Surrogate-model predictions

Within ML-r2SCAN+rVV10, Pt (110) deposited on B13C2 (0001) is found to have a work of interfacial separation of 4.54 J m⁻².
Within ML-r2SCAN+rVV10, Ca (110) deposited on K3Bi (10-10) (remark: this method failed a lab check: work of separation) is found to have a work of interfacial separation of 0.57 J m⁻².